Predictions of a model fitted to DFT for materials that may not exist (not calculations):

Within ML-GW (G0W0 from r2SCAN), CeTh7O16 in #12 is found to have an estimated electronic band gap of 4.08 eV.
LiSrAl2N3 in #6 was studied in ML-DD-RSH-CAM with spin-orbit coupling, where its estimated electronic band gap equals 4.44 eV.
Na3GaF6 in #225 was studied in ML-HSE06 hybrid DFT, where its estimated electronic band gap equals 8.43 eV.
PdRe2O8 in #20 was studied in ML-HSE06 hybrid DFT, where its estimated electronic band gap equals 3.20 eV.
Within ML-HSE06 hybrid DFT, Ca4MnIn4Sb2P4 in #148 is found to have an estimated electronic band gap of 0.71 eV.
CaHo2Se4 in #10 was studied in ML-HSE06 hybrid DFT (remark: 4f levels left out), where its estimated electronic band gap equals 1.93 eV.
NdGd7Ga8O24 in #5 was studied in ML-HSE06 hybrid DFT (remark: 4f levels left out), where its estimated electronic band gap equals 5.72 eV.
Zn2Ni3AsO8 in #12 was studied in ML-HSE06 hybrid DFT, where its estimated electronic band gap equals 0.68 eV.
Within ML-HSE06 hybrid DFT, SiO in #8 is found to have an estimated electronic band gap of 1.62 eV.
Ca2In2S5 in #164 was studied in ML-HSE06 hybrid DFT, where its estimated electronic band gap equals 1.73 eV.
BiGa2RhO6 in #15 was studied in ML-HSE06 hybrid DFT, where its estimated electronic band gap equals 2.77 eV.
Within ML-HSE06 hybrid DFT, Fr2Sb3 in #31 is found to have an estimated electronic band gap of 0.86 eV.